Output of a DFT surrogate for materials that may not exist (not simulated directly).

Calculations on the Hf-Cr-Be compound HfCrBe4 (space group F-43m) with ML-DFT-r2SCAN yield a site magnetic moment (max.) of 2.9 μB.
Calculations on Cs3PS4 (space group Pnma) with ML-r2SCAN+rVV10 yield a predicted dE_g/d ln V of -1.6 eV.
With ML-r2SCAN+rVV10, we obtain for the Ca-Mg-Pd-Sn compound CaMgPdSn (space group F-43m) a net magnetization of 0.00 μB per atom.
Calculations on P on Si's site in MgGa2SiAs4 (space group I-42m) (in the growth that favours it most) with ML-r2SCAN with HSE06 band edges (remark: further charges may be stable) yield an E_f(q = 0, EF = E_VBM) of 1.7 eV.
Calculations on Mg2OSe (space group I-42d) with ML-DFT-r2SCAN yield a wavenumber of the most intense infrared band of 462 cm-1.
Calculations on La2FePtPb4 (space group Amm2) with ML-DFT-r2SCAN yield a 550 nm reflectance of 53 %.
Calculations on Bi2OS2 (space group Pnma) with ML-DFT-r2SCAN yield a wavenumber of the most intense infrared band of 158 cm-1.
With ML-DFT-r2SCAN, we obtain for the Sc-Rh-Co compound Sc2RhCo (space group P4/mmm) a hydrostatic bulk modulus of 124 GPa.
With ML-DFT-r2SCAN, we obtain for the Zr-V-Co compound ZrVCo4 (space group F-43m) a volume-specific absorption cross-section σ_abs/V of a small sphere in H₂O (400–700 nm) of 11 μm²/μm³.
Calculations on tetragonal Ruddlesden–Popper Ca3Mn2O7 with ML-r2SCAN+U yield a F_vib(298 K) of 43 meV atom⁻¹.
With ML-DFT-r2SCAN, we obtain for the Rh-Sr compound Rh7Sr (space group Fm-3m) a Ranganathan–Ostoja-Starzewski anisotropy index of 0.4.
Calculations on yttrium iridium phosphide (YIr4P4) (space group P42/n) with ML-DFT-r2SCAN yield a daylight transmission at 10 nm thickness of 27 %.